Properties predicted by machine learning for real and hypothetical materials:

ML-r2SCAN meta-GGA run on TiCoC (space group P63/mmc) finished: room-temperature resistivity = 42 μΩ·cm
ML-r2SCAN meta-GGA run on V₄Mn₄Ti₄C₅N₅ (space group P3m1) finished: room-temperature resistivity = 66 μΩ·cm